# ML estimates for real and hypothetical materials (not calculations)

## P42/mnm IrO2(110) on Ia-3 Y2O3(110)
ML-r2SCAN+rVV10 with HSE06 band edges results
remark: this method failed a lab check
barrier height Φ_Bn: 3.30 eV

## Zr0.8La0.2O1.9/monolayer MoTe2 insulator-semiconductor interface
ML-r2SCAN with hybrid band edges results
remark: a learned potential made the glass; this method failed a lab check
conduction band offset E_c(insulator) − E_c(semiconductor): 1.88 eV

## crystalline Ru3W electrode on HfO2, with 2 O/nm² at the interface
ML-DFT (r2SCAN) results
remark: a learned potential made the glass; this method failed a lab check
gate electrode EWF: 4.46 eV

## hexagonal NbB2(11-20) on a cubic RbCaF3(100) substrate
ML-r2SCAN+rVV10 with HSE06 band edges results
remark: this method failed a lab check
barrier height Φ_Bn: 2.75 eV

## CdBi2Se4 in I-4, at T = 300 K
ML-r2SCAN+rVV10 results
k_L (no isotope scattering): 0.86 W/m-K

## La3AlO(221) surface in Pm-3m
ML-DFT (r2SCAN) results
workfunction: 2.73 eV

## PbHf0.5Sn0.5O3/BaZr0.75Ge0.25O3 on Ba0.5Pb0.5SnO3(001)
an ML model of a dielectric-dependent hybrid+SOC results
remark: this method failed a lab check
valence band offset E_v(first layer) − E_v(second layer): 0.87 eV

## film of Au(111) on HfSi2(111)
ML-r2SCAN+rVV10 results
remark: this method failed a lab check
interfacial work of separation: 2.27 J m-2

## Sr3MnAs3(112) surface in Pnma
ML-r2SCAN+rVV10 results
workfunction: 3.20 eV

## film of post-perovskite CaPtO3(010) on hexagonal Nb2GaC(0001)
ML-r2SCAN+rVV10 results
remark: this method failed a lab check
interfacial work of separation: 5.58 J m-2

## amorphous Si72Mg24Ti4 oxide
ML-DFT (r2SCAN) results
remark: a learned potential made the glass
static relative permittivity: 5.50

## Ti0.5Zr0.5O1.45N0.36/monolayer WSe2 insulator-semiconductor interface
ML-r2SCAN with hybrid band edges results
remark: a learned potential made the glass; this method failed a lab check
conduction band offset E_c(insulator) − E_c(semiconductor): 0.12 eV

## amorphous Si0.72Ca0.17Y0.11O0.727N0.699
ML-r2SCAN+rVV10 results
remark: a learned potential made the glass
formation energy: -2.19 eV per atom

## Hf3OB4(0001) surface in P-6m2
ML-DFT-PBEsol results
workfunction: 4.57 eV

## Ta3Co3Si2H2O15 in C2/m
ML-r2SCAN+U results
average linear thermal expansivity at T = 300 K: 4.5 10⁻⁶/K

## CsPa3O2N4 in C2/c, temperature: 300
ML-r2SCAN+rVV10 results
direction-averaged phonon thermal conductivity of the isotopically pure crystal at 300 K from the Boltzmann transport equation with r2SCAN: 4.3 W/m-K